Surrogate-model predictions

formula & functional & remark & result \\
\hline
Y(0001) in contact with ilmenite-type MgTiO$_{3}$(0001) & estimated r2SCAN+rVV10 & this method failed a lab check: a work of adhesion's change between two substrates & work of separation (WoS) 2.31 J m⁻² \\
RuAs$_{2}$(010) [Pnnm]/V$_{2}$O$_{5}$(001) [P2$_{1}$/m] interface & estimated r2SCAN+rVV10 & - & work of interfacial separation 0.8 J m⁻² \\
Ta$_{2}$N(11$\bar{2}$$\bar{1}$) [P$\bar{3}$1m]/SrO(100) [Fm$\bar{3}$m] interface & estimated r2SCAN+rVV10 & this method failed a lab check: work of separation & work of interfacial separation 0.97 J m⁻² \\
Li(110) [Im$\bar{3}$m]/RbHoO$_{2}$(10$\bar{1}$4) [R$\bar{3}$m] interface & estimated r2SCAN+rVV10 & this method failed a lab check: work of separation & work of interfacial separation 0.81 J m⁻² \\
Cs$_{2}$P$_{3}$(001) [Fmmm]/Li$_{2}$ZrF$_{6}$(10$\bar{1}$0) [P$\bar{3}$1m] interface & estimated r2SCAN+rVV10 & - & work of interfacial separation 0.18 J m⁻² \\
Fm-3m ScSb(100) on P6/mmm YSi2(10-10) & estimated r2SCAN+rVV10 & - & work of interfacial separation 1.06 J m⁻² \\
P-31c Ti6O(10-10) on P63/mmc Ti2GaN(0001) & estimated r2SCAN+rVV10 & - & work of interfacial separation 3.96 J m⁻² \\
Zn(0001) in contact with X1 oxyorthosilicate-type La$_{2}$SiO$_{5}$(100) & estimated r2SCAN+rVV10 & this method failed a lab check: a work of adhesion's change between two substrates & work of separation (WoS) 0.77 J m⁻² \\
Ti(0001) on B-ended ScB2(11−21) (aluminium diboride structure) & estimated r2SCAN+rVV10 & this method has passed no lab check, and failed one on pairs that react & work of separation (WoS) 5.29 J m⁻² \\
YB$_{2}$(10$\bar{1}$1) [P6/mmm]/CoSi(100) [P2$_{1}$3] interface & estimated r2SCAN+rVV10 & - & work of interfacial separation 2.84 J m⁻² \\
ZrH$_{2}$(101) [I4/mmm]/SrMg(110) [Pm$\bar{3}$m] interface & estimated r2SCAN+rVV10 & - & work of interfacial separation 1.4 J m⁻² \\
P-3m1 Ti2O(10-10) on F-43m ZnS(111)B & estimated r2SCAN+rVV10 & this method failed a lab check: work of separation & work of interfacial separation 2.92 J m⁻² \\